Output of a DFT surrogate for known or invented materials (not simulated directly)

[ML-r2SCAN] Al1 Cu2 La1 [I-4m2, tetragonal]: reflectivity for light of wavelength 633 nm = 62 %
[ML-r2SCAN] Zr2C5AlMn2 [P4/mbm]: reflectivity for light of wavelength 633 nm = 47 %
[ML-r2SCAN] Nb3Bi3B2Rh5Au15 [P-3m1]: reflectivity for light of wavelength 633 nm = 61 %
[ML-r2SCAN] Ag1 Ga1 Si1 Zn2 [Imm2, orthorhombic]: reflectivity for light of wavelength 633 nm = 60 %
[ML-r2SCAN] Co1 Ir2 Zn1 [Pmna, orthorhombic]: reflectivity for light of wavelength 633 nm = 65 %
[ML-r2SCAN] Ag2 N1 Sr6 [P21/c, monoclinic]: reflectivity for light of wavelength 633 nm = 49 %
[ML-r2SCAN] Al1 P2 Ru1 Sr1 [I-4m2, tetragonal]: reflectivity for light of wavelength 633 nm = 39 %
[ML-r2SCAN] BaPtAs2 [Cm]: reflectivity for light of wavelength 633 nm = 42 %
[ML-r2SCAN] La7 Mg3 Pt4 Si2 [Pnma, orthorhombic]: reflectivity for light of wavelength 633 nm = 54 %
[ML-r2SCAN] Mn1 Ti2 W2 [I4/mmm, tetragonal]: reflectivity for light of wavelength 633 nm = 56 %
[ML-r2SCAN] Mg2TiRh2 [Cmmm]: reflectivity for light of wavelength 633 nm = 56 %
[ML-r2SCAN] Co8 Rh1 Ti4 Zn1 [P4/m, tetragonal]: reflectivity for light of wavelength 633 nm = 59 %
[ML-r²SCAN+rVV10] Sn3AsTe2 [I4/mmm]: reflectivity for light of wavelength 633 nm = 75 %
[ML-r2SCAN] Ti2Au6In [C2/m]: reflectivity for light of wavelength 633 nm = 53 %
[ML-r2SCAN] Ba2 Ca2 Co2 Ga3 Pd3 Sb8 [R3m, rhombohedral]: reflectivity for light of wavelength 633 nm = 48 %
[ML-r2SCAN] NbAuPd [Cmcm]: reflectivity for light of wavelength 633 nm = 57 %
[ML-r2SCAN] Mg2 Pd5 Sb2 [P4/mmm, tetragonal]: reflectivity for light of wavelength 633 nm = 64 %
[ML-r2SCAN] Mn3 N1 Ta2 [P63/mmc, hexagonal]: reflectivity for light of wavelength 633 nm = 57 %
[ML-r2SCAN] LaThInIr2 [C2/m]: reflectivity for light of wavelength 633 nm = 47 %
[ML-r2SCAN] Ag1 Ba4 Zn3 [I41/acd, tetragonal]: reflectivity for light of wavelength 633 nm = 54 %
[ML-r2SCAN] Al2 C1 Ru1 Ta3 [Fd-3m, cubic]: reflectivity for light of wavelength 633 nm = 54 %
[ML-r2SCAN] Mn1 Ru2 Sc1 [P4/mmm, tetragonal]: reflectivity for light of wavelength 633 nm = 53 %
[ML-r2SCAN] YRh2Ge2 [P4/nmm]: reflectivity for light of wavelength 633 nm = 55 %
[ML-r2SCAN] Cu3 Pt2 Sr1 [P6/mmm, hexagonal]: reflectivity for light of wavelength 633 nm = 56 %
[ML-r2SCAN] Dy1 Ir2 Mg2 [R-3, rhombohedral]: reflectivity for light of wavelength 633 nm = 59 %
[ML-r2SCAN] Hf2ZrIn [I4/mmm]: reflectivity for light of wavelength 633 nm = 56 %
[ML-r2SCAN] Sb6Ru7In16 [Fm-3m]: reflectivity for light of wavelength 633 nm = 51 %
[ML-r2SCAN] Ag1 Au1 Ca2 Ir1 [P4/nmm, tetragonal]: reflectivity for light of wavelength 633 nm = 58 %
[ML-r2SCAN] Cr4 Si5 Ti2 [Ibam, orthorhombic]: reflectivity for light of wavelength 633 nm = 52 %
[ML-r2SCAN] HfAgCu2 [Pmmn]: reflectivity for light of wavelength 633 nm = 53 %
[ML-r2SCAN] Y5Mn2Cu3Rh5Au5 [P2/m]: reflectivity for light of wavelength 633 nm = 56 %
[ML-r2SCAN] Pd1 Rh3 Zn4 [P4/mmm, tetragonal]: reflectivity for light of wavelength 633 nm = 54 %